TiTe2Se2S4 in P1
functional: ML-r2SCAN+rVV10
energy of cohesion: 3.56 eV/atom

rhombohedral Zn4Y2C3Se in R-3m
functional: ML-r2SCAN
energy of cohesion: 4.27 eV/atom

orthorhombic LiCaC12 in Pmmm
functional: ML-r2SCAN
energy of cohesion: 6.86 eV/atom

tetragonal BiNaSiS4 in P4/nnc
functional: ML-r2SCAN+rVV10
energy of cohesion: 3.74 eV/atom

tetragonal Zn7Mn4GaRh4Ge2 in P4/mmm
functional: ML-r2SCAN
energy of cohesion: 3.41 eV/atom

orthorhombic BiY3S2 in Immm
functional: ML-r2SCAN
energy of cohesion: 5.22 eV/atom

rhombohedral LaInPt5 in R-3m
functional: ML-r2SCAN
energy of cohesion: 5.74 eV/atom

tetragonal Mo2BaO6 in P-4m2
functional: ML-r2SCAN
energy of cohesion: 5.81 eV/atom

monoclinic Mo3MnO6 in C2/m
functional: ML-r2SCAN
energy of cohesion: 5.65 eV/atom

orthorhombic TaScB2 in Amm2
functional: ML-r2SCAN
energy of cohesion: 6.82 eV/atom

orthorhombic TiMg3O5 in Cmcm
functional: ML-r2SCAN+rVV10
energy of cohesion: 5.81 eV/atom

monoclinic InPdLa4 in C2/m
functional: ML-r2SCAN
energy of cohesion: 4.18 eV/atom